Output of a DFT surrogate for materials that may not exist (not simulated directly):

[ML-DFT-r2SCAN] glassy 39.9P2O5–60.1SiO2 (mol%) (remark: a learned potential made the glass): ε_s = 4.48